ML-r2SCAN meta-GGA gives the (100) Mg6PdOs4Si surface (#3) a surface energy per unit area of 1.48 J/m^2. ML-r2SCAN+rVV10 with HSE06 band edges predicts that SmSI(0001) [R-3m]/CaS(100) [Fm-3m] (remark: 4f levels left out) has a valence band step from CaS to SmSI of -1.30 eV. ML-HSE06 hybrid DFT gives the (101) Sn2Zr3B2O11 surface (#4) (from the bulk band edges) a valence band maximum below the vacuum level of 6.35 eV. ML-r2SCAN meta-GGA predicts that the (100) CdNa2SiSe4 surface (#44) has a valence band maximum below the vacuum level of 5.73 eV. ML-r2SCAN meta-GGA gives W3Ir3Ni6NbTa3 (#129) an estimated band gap of 0.00 eV. ML-r2SCAN with HSE06's shift gives a-Al-In-Sr-O (cation ratio Al:In:Sr = 61:27:12) (remark: a learned potential made the glass; this method failed a lab check) an estimated optical band gap Eg from the Tauc plot of 3.77 eV. ML-HSE06 hybrid DFT gives the (100) CaHPO3·H2O surface (#14) (from the bulk band edges) a valence band maximum below the vacuum level of 8.05 eV. ML-r2SCAN meta-GGA predicts that Al4Y2Gd7SbO22 (#2) has a static dielectric constant κ of 21.3. ML-r2SCAN meta-GGA gives Zn2MgN2 (#164) a static dielectric constant κ of 33.8. ML-r2SCAN meta-GGA gives V35N36 (P3m1) a modulus of elasticity in shear of 238 GPa. ML-r2SCAN meta-GGA gives Eu2MgS2O12H4 (#14) an estimated band gap of 0.23 eV. ML-HSE06 hybrid DFT predicts that Tm3HoK4Se6S2 (#14) has a high-frequency relative permittivity of 4.86.